Machine-learning estimates, not calculations

At the ML-HSE level, a defect pair of a N-on-B antisite and Si incorporated on the B sublattice (N(B)–Si(B)) in h-boron nitride (P6_3/mmc) (remark: shallow levels aren't counted) shows a (−/0) defect level below the bottom of the conduction band of 1.61 eV.